Machine-learning estimates for possibly hypothetical materials:

Ga$_{2}$MoTa$_{3}$C$_{2}$ in P3m1, No. 156 | ML-r2SCAN | shear modulus 117 GPa
amorphous Al$_{26.4}$Si$_{13}$O$_{50.3}$N$_{10.3}$ | ML-r2SCAN (remark: a learned potential made the glass) | formation energy -2.7 eV/atom
CaGe$_{2}$O$_{5}$ in Cmcm, No. 63 | ML-r2SCAN (remark: without LO-TO splitting) | highest zone-center phonon 863 cm-1
P4/mmm CoPt(001) on Fm-3m GeTe(110) | ML-r2SCAN+rVV10 (remark: this method failed a lab check) | work of separation 2.5 J/m²
MnPt(110) [P4/mmm] deposited on ThO$_{2}$(111) [Fm$\bar{3}$m] | ML-r2SCAN+rVV10 (remark: this method failed a lab check) | work of separation 1.3 J/m²
PZT 50/50 (Pb$_{2}$ZrTiO$_{6}$) in Cc, No. 9, one titanium and one zirconium atom with their lattice sites swapped, charge: 0 | ML-r2SCAN | energy to exchange two nearby atoms -0.1 eV
AlP$_{0.0625}$As$_{0.9375}$/In$_{0.3125}$Al$_{0.6875}$As$_{0.375}$P$_{0.625}$ heterojunction, coherently strained to (110)-oriented Zn$_{0.625}$Cd$_{0.375}$S$_{0.125}$Se$_{0.875}$ | ML-HSE06 with spin–orbit coupling (remark: this method failed a lab check) | electron barrier from the first layer into the second 0.0 eV
Ga$_{6}$CdAl$_{2}$Sr$_{3}$O$_{16}$ in C2, No. 5, (112) slab | an ML model of the study of adsorption in HSE06+D4 (starting from r2SCAN's structures) | adsorption energy of Cl by HSE06+D4 -0.7 eV
TiNb2C3 in I4/mmm, (001) surface | ML-PBEsol | surface energy 1.7 J/m2
Ba3Rh4Sn4 in I-43m, (100) surface | ML-r2SCAN | adsorption energy of H by r2SCAN -0.7 eV
SnAg$_{4}$Li$_{4}$ in I4/mmm, No. 139 | ML-r2SCAN, quasi-harmonic to first order | mean linear thermal expansion at 300 K by r2SCAN 27 10⁻⁶/K
amorphous tellurium silicon magnesium barium oxide (Te$_{0.65}$Si$_{0.21}$Mg$_{0.1}$Ba$_{0.04}$O$_{1.86}$) | ML-r2SCAN (remark: a learned potential made the glass) | static dielectric constant 15
Pt(001) on Ta2B(101) (CuAl2 structure) | ML-r2SCAN+rVV10 (remark: this method failed a lab check) | work of separation 5.7 J/m²
AgGa$_{12}$Tl$_{3}$AlI$_{19}$ in C2/c, No. 15 | ML-r2SCAN+rVV10 | formation energy -0.4 eV/atom
TaN(10$\bar{1}$0) [P$\bar{6}$2m] deposited on BaTiF$_{6}$(11$\bar{2}$0) [R$\bar{3}$m] | ML-r2SCAN+rVV10 with HSE06 band edges (remark: this method failed a lab check) | electron barrier 0.5 eV
amorphous BaO on monolayer WS2 | ML-r2SCAN with hybrid band edges (remark: a learned potential made the glass; this method failed a lab check) | electron barrier 2.4 eV